Rough figures, taken from calculations and perturbed at random

| formula | symmetry | system | theory | remark | result |
|---|---|---|---|---|---|
| m-ZrO2 | - | Cl_O–H_i pair | approximate HSE | - | transition level below conduction band (+4/+2) 5.1 eV |
| 4H-SiC | - | C_Si–N_i pair | approximate HSE | C_Si–N_i(0) can rearrange into a lower defect; C_Si–N_i(-1) can rearrange into a lower defect; C_Si–N_i can rearrange into a lower defect | transition level below conduction band (0/-1) 1.75 eV |
| beta-Ga2O3 | C2/m | Mg on Ga's site next to S on O's site | approximate HSE | Mg_Ga–S_O(+5) has rearranged away from the named sites; Mg_Ga–S_O(+5) may not be converged | transition level below conduction band (+5/+3) 2.85 eV |
| cubic BAs | - | V_B–H_i pair | approximate HSE | - | transition level below conduction band (-1/-2) 0.76 eV |